Output of a DFT surrogate for possibly hypothetical materials (not simulated directly).

CuSe₆Br₂ (P-1), T/K = 300 / ML-r2SCAN+rVV10 / isotopically pure lattice thermal conductivity 0.87 W/(m K)
CsV₂Cl₆ (C2/m) / ML-hybrid DFT (HSE06) / estimated band gap 0.27 eV
CaSbO₂Cl (Cmcm) / ML-GW (G₀W₀@r2SCAN) / estimated band gap 5.20 eV
Mo₂IrSi₂ (Pnnm) / ML-DFT-PBEsol / formation energy -0.47 eV/atom
K₄PaU₃O₁₂ (211) surface (Im-3m) / an ML model of the study of adsorption in HSE06+D4 (starting from r2SCAN's structures) / adsorption energy of S by HSE06+D4 -0.80 eV
orthorhombic Rh₂S₃(100) on a yellow TlI(111) substrate / ML-r2SCAN+rVV10 with HSE06 band edges / valence offset (film less substrate) 0.59 eV
InAl₃P₄ (P-43m), Mg_In / ML-r2SCAN with HSE06 band edges (remark: further charges may be stable) / transition level above valence band (0/-1) 0.15 eV
amorphous AsSbTeSe (atomic ratio As:Sb:Te:Se = 9:55:9:27) / ML-r2SCAN+rVV10 (remark: a learned potential made the glass) / formation energy -0.02 eV/atom
Ho₂C₂Te (11-2) surface (C2/m) / an ML model of the study of adsorption in HSE06+D4 (starting from r2SCAN's structures) / adsorption energy of O by HSE06+D4 -1.12 eV
tetragonal Pt₃Ge(101) contact to tetragonal Ba₂ZnN₂(110) / ML-r2SCAN+rVV10 with HSE06 band edges (remark: this method failed a lab check) / electron barrier 0.17 eV
cubic TiN(100) contact to calcium ferrite-type SrIn₂O₄(100) / ML-r2SCAN+rVV10 with HSE06 band edges (remark: this method failed a lab check) / electron barrier -0.14 eV
PtSn on 3C-SiC(110) / ML-r2SCAN with HSE06 band edges (remark: this method failed a lab check) / electron barrier 0.71 eV
film of Mg₂La on Ga₂AsP(110) / ML-r2SCAN with HSE06 band edges (remark: this method failed a lab check) / electron barrier 0.99 eV
Hf2Zr2B3 (C2/c) / ML-DFT-PBEsol / phonon-limited resistivity at 300 K 48 μΩ cm
Ca₄GaSnSe₂ (Amm2) / ML-DFT (r2SCAN) / bulk modulus 43.2 GPa
RbKSi6As6 (Pm) / ML-DD-r2SCANH with spin-orbit coupling / estimated band gap 1.98 eV